In place of calculations or measurements, all entries below give a machine-learned model's estimate of what the named method would yield. Some random noise has been added.

The total vacancy-dopant binding energy for the dopant-decorated vacancy BeAlV in silicon-I (remark: all defects neutral), according to ML-predicted HSE, is 3.3 eV.
The ML-predicted HSE prediction for the total cluster binding energy of the dopant-decorated vacancy AsInV in diamond-cubic germanium (Fd-3m) (remark: all defects neutral) is about 2.6 eV.
Applied to the defect in germanium made by adding an extra Mo atom between lattice sites to the vacancy-dopant cluster Bi4V (remark: all defects neutral), ML-predicted HSE gives the incremental interstitial binding energy as about 0.90 eV.
The predicted binding energy for neutral defects (energy released on pairing) for a vacancy of Si next to Mn on Si's site in diamond cubic Si (Fd-3m), using ML-predicted HSE, is 2.61 eV.
Within ML-predicted HSE, the binding energy (positive if they attract) (between neutral defects) for a pair made of substitutional Fe on the Ge site and substitutional vanadium on the Si site in zincblende SiGe (ordered alloy structure) comes to 2.7 eV.
Note that the ML-predicted HSE incremental binding energy (separate cluster and interstitial minus the combined complex, all neutral) for a single N4V defect in diamond-cubic Ge (Fd-3m) after capturing an extra Co atom between lattice sites is 0.46 eV.
With the ML-predicted HSE functional, the pair binding energy for neutral defects (energy cost of separating the pair) for substitutional Bi on the Ge site adjacent to substitutional Ni on the Ge site in zincblende SiGe (chemically ordered alloy) works out to 1.58 eV.
The table lists the ML-predicted HSE E_bind (neutral pair from neutral constituents, positive if bound) for the B–Y complex (B_i–Y_Si) in Si-I as 3.91 eV.
System: the H_{i}–Mo_{i} pair in Si; functional: ML-predicted HSE; binding energy E_b (neutral defects, isolated defects minus complex): 1.5 eV.
In ML-predicted HSE, the pair binding energy (positive if bound) for neutral pair from neutral constituents associated with Te_Si–Ga_Si in elemental silicon-I is about 2.4 eV.
Question: For a complex of Mg at a substitutional site and a Co interstitial (Mg<sub>Ge</sub>–Co<sub>i</sub>) in germanium, what is the pair binding energy (neutral pair from neutral constituents, positive if bound) in ML-predicted HSE? Answer: 1.49 eV.
For reference, the ML-predicted HSE pairing energy (> 0 is attractive) for neutral pair from neutral constituents for the H-Nb pair (Hᵢ–Nbᵢ) in zincblende Si₀.₅Ge₀.₅ (No. 216, an ordered alloy) is 1.3 eV.
